Within ML-r²SCAN+rVV10, the cerium palladium platinum selenide Ce2PdPt3Se12 (P-62m) is found to have a R(550 nm) of 40.4 %.
Within ML-r2SCAN, Y2NiSn3 (Cm) is found to have a R(550 nm) of 54.0 %.
Within ML-r2SCAN, Nb3ZrRu2 intermetallic (P4/mmm) is found to have a R(550 nm) of 60.5 %.
Rh5Zn4Al intermetallic (P4/mmm) was studied in ML-r2SCAN, where its R(550 nm) equals 49.0 %.
Within ML-r2SCAN, YAu11Ga intermetallic (C2/m) is found to have a R(550 nm) of 62.0 %.
Within ML-r2SCAN, Hf3Sc9In12Ir2Pt6 (Cmmm) is found to have a R(550 nm) of 52.9 %.
Within ML-r2SCAN, BaMg8Nb3GaNi27 (P2_1/m) is found to have a R(550 nm) of 60.3 %.
Within ML-r2SCAN, the gold gallium germanide AuGaGe (P6_3mc) is found to have a R(550 nm) of 53.0 %.
Within ML-r2SCAN, TiCoRhZn intermetallic (Pmmm) is found to have a R(550 nm) of 58.7 %.
Within ML-r2SCAN, Ba3Sr2Mg3In2Ag (P4/mmm) is found to have a R(550 nm) of 56.2 %.
Within ML-r²SCAN+rVV10, Sc4TiAs2AuS5 (Cm) is found to have a R(550 nm) of 34.5 %.
Within ML-r2SCAN, MgZr2Ni9 intermetallic (P4/mmm) is found to have a R(550 nm) of 64.0 %.
HfRuMnGa intermetallic (F-43m) was studied in ML-r2SCAN, where its R(550 nm) equals 45.5 %.
Within ML-r2SCAN, SrZn4Si3 (P4/mmm) is found to have a R(550 nm) of 52.0 %.
Within ML-r2SCAN, the tantalum molybdenum nitride Ta2MoN (Amm2) is found to have a R(550 nm) of 54.5 %.
Within ML-r2SCAN, PdLuSe (P213) is found to have a R(550 nm) of 35.7 %.
Within ML-r²SCAN+rVV10, the yttrium scandium molybdenum phosphide YScMoP4 (P4mm) is found to have a R(550 nm) of 48.8 %.
La4GeSe2S (P2/m) was studied in ML-r²SCAN+rVV10, where its R(550 nm) equals 25.8 %.
Dy4Mn2InPd4 intermetallic (C2/m) was studied in ML-r2SCAN, where its R(550 nm) equals 51.8 %.
Within ML-r2SCAN, Ba2PdAgPt4 intermetallic (Amm2) is found to have a R(550 nm) of 49.4 %.
La2Ni4AlGa3 (C2/m) was studied in ML-r2SCAN, where its R(550 nm) equals 55.5 %.
Within ML-r2SCAN, the scandium zirconium tantalum carbide Sc3Zr3TaC8 (R-3m) is found to have a R(550 nm) of 40.9 %.
La4CoZn intermetallic (F-43m) was studied in ML-r2SCAN, where its R(550 nm) equals 66.5 %.
V6NiRu intermetallic (Pm-3) was studied in ML-r2SCAN, where its R(550 nm) equals 67.5 %.